About these data: all values are estimated by a machine-learned model of the named method and are neither calculated nor measured. Some random noise has been added.

Based on estimated HSE06, the binding energy (cost of moving the two defects far apart, all species neutral) for a defect pair in SiGe with interstitial Sc next to the Li-on-Si substitution is estimated at 2.8 eV.
Within the estimated HSE06 approximation, the pairwise binding energy for a defect pair in Ge (Fd-3m) with the Ni interstitial next to an interstitial O atom (remark: all defects neutral) takes the value about 0.8 eV.
The entry for a single Sn atom replacing Ge and a single Nb atom replacing Si in adjacent positions in the SiGe, ordered as zinc blende (the real alloy is random) lattice records the estimated HSE06 pair binding strength (energy by which the neutral pair lies below its separate neutral constituents) as -0.2 eV.
Checked the estimated HSE06 pair binding strength (energy by which the neutral pair lies below its separate neutral constituents) for one Br atom in place of a host Si atom directly beside a single Be atom replacing Si in SiGe (F-43m) and got 1.98 eV.
For a system consisting of a pair of adjacent defects in germanium comprising the Zn_i defect and substitutional Re on the Ge site, the estimated HSE06 defect binding energy (pair and separate parts all uncharged, positive means bound) is 2.8 eV.
We consider SiGe, ordered as zinc blende (the real alloy is random) containing one Nb atom in place of a host Si atom and the F-on-Si substitution as nearest neighbours, for which the estimated HSE06 neutral complex binding energy is 2.0 eV.
Entry for the complex formed when interstitial Au joins the Se2V complex in silicon (remark: all defects neutral): estimated HSE06 stepwise interstitial binding energy = 3.6 eV.
We consider Se on the Ge sublattice in the first coordination shell of Hf at a site normally held by Ge in SiGe, ordered as zinc blende (the real alloy is random), for which the estimated HSE06 pair dissociation energy (energy needed to split the neutral pair into isolated neutral defects) is 0.70 eV.
The estimated HSE06 value of the binding energy of the added interstitial for a vacant site bordered by one S in substitutional positions in Ge (Fd-3m) after capturing Ni at an interstitial site (remark: all defects neutral) is 2.9 eV.
Q: What is the estimated HSE06 binding energy (separated minus paired, all defects neutral) for the nearest-neighbour configuration of interstitial Mo and one Ta atom in place of a host Ge atom in germanium? A: 1.67 eV.
Note that the estimated HSE06 neutral-pair binding energy (positive when the pair is more stable than its separate neutral parts) for the Ge vacancy immediately neighbouring a single Zn atom replacing Ge in SiGe is 1.20 eV.
Within the estimated HSE06 approximation, the vacancy-dopant cluster binding energy (amount by which the neutral cluster lies below all its isolated neutral parts) for a vacancy decorated with two N on adjacent substitutional sites in germanium takes the value about 3.6 eV.
For SiGe (F-43m) with Pd on the Si sublattice sitting right next to one Sb atom in place of a host Ge atom, estimated HSE06 gives the pair binding energy (energy of the isolated neutral defects minus that of the neutral pair) as 1.6 eV.
Note on a pair of adjacent defects in SiGe comprising one B atom in place of a host Si atom and one Sc atom in place of a host Ge atom: neutral-pair binding energy with estimated HSE06 is about 0.6 eV.
What does estimated HSE06 give for the binding energy of a single Sr atom replacing Ge immediately neighbouring Ba occupying one Si site in SiGe (F-43m) (remark: all defects neutral)? 2.26 eV.
Entry for Na at an interstitial site attached to a single Zn3V defect in germanium: estimated HSE06 incremental binding energy (separate cluster and interstitial minus the combined complex, all neutral) = 1.9 eV.
